compound, functional, remark, effective work function [eV]
Ta3Bi on amorphous HfO2 with 7 O/nm² between them, ML-r²SCAN, a learned potential made the glass; this method failed a lab check, 4.09
Nb3Y/a-ZrO2, ML-r²SCAN, a learned potential made the glass; this method failed a lab check, 3.62
"crystalline TaBeC2/a-Al2O3, with 2 O/nm² at the interface", ML-r²SCAN, a learned potential made the glass; this method failed a lab check, 3.78
CuRe on amorphous Al2O3, ML-r²SCAN, a learned potential made the glass; this method failed a lab check, 4.09
Ru3W on amorphous SiO2, ML-r²SCAN, a learned potential made the glass; this method failed a lab check, 4.30
CaY/a-HfO2, ML-r²SCAN, a learned potential made the glass; this method failed a lab check, 3.24
largely disordered Pt3Sr on amorphous ZrO2, ML-r²SCAN, a learned potential made the glass; this method failed a lab check, 4.21
CdNi on amorphous HfSiO4, ML-r²SCAN, a learned potential made the glass; this method failed a lab check, 4.03
Sr3Ca/a-SiO2, ML-r²SCAN, a learned potential made the glass; this method failed a lab check, 2.90
crystalline Sb3ZnN4/a-Al2O3, ML-r²SCAN, a learned potential made the glass; this method failed a lab check, 4.15
crystalline Ba3Ag/a-HfO2, ML-r²SCAN, a learned potential made the glass; this method failed a lab check, 3.26
"largely disordered Zr3Zn/a-Al2O3, with 2 O/nm² at the interface", ML-r²SCAN, a learned potential made the glass; this method failed a lab check, 3.67